# Estimates from a network trained on simulations for possibly hypothetical materials

- amorphous Y40In28W17Ga15 oxide: ML-r2SCAN+rVV10 (remark: a learned potential made the glass) energy of formation from the elements -2.74 eV/atom
- MnHfTa2O8 (space group Cmm2): ML-r2SCAN+U, with HSE06's ε∞ ε(0) 38.2